Rb2Li2ZrSe4 in C2/m was studied in ML-r²SCAN+rVV10, where its conduction-band effective mass equals 0.59 m_0.
Within ML-r²SCAN, Rb2Na2Nb3SbF14 in C2/m is found to have a conduction-band effective mass of 23.3 m_0.
Sr3Y6SbBr9N4 in P-1 was studied in ML-r²SCAN+rVV10, where its conduction-band effective mass equals 1.33 m_0.
XeTe2O2F10 in P21/c was studied in ML-r²SCAN+rVV10, where its conduction-band effective mass equals 5.9 m_0.
Within ML-r²SCAN+rVV10, (NH4)2Zn(H2C2O7)2·2H2O in P-1 is found to have a conduction-band effective mass of 7.9 m_0.
NaTl5Br6 in C2/m was studied in ML-r²SCAN+rVV10, where its conduction-band effective mass equals 0.40 m_0.
Within ML-r²SCAN+U, Li2Fe3F8 in P4332 is found to have a conduction-band effective mass of 1.90 m_0.
Within ML-r²SCAN+rVV10, ZrTa4Ti3O12F12 in P21/m is found to have a conduction-band effective mass of 1.82 m_0.
FrTl4I5 in R-3m was studied in ML-r²SCAN+rVV10, where its conduction-band effective mass equals 0.41 m_0.
C4H10Cl4MoO2 in Cc was studied in ML-r²SCAN+rVV10, where its conduction-band effective mass equals 17.2 m_0.
TlLiUCl6 in P-31c was studied in ML-r²SCAN+U, where its conduction-band effective mass equals 29 m_0.
Within ML-r²SCAN+rVV10, C13H21NO2 in P-1 is found to have a conduction-band effective mass of 7.0 m_0.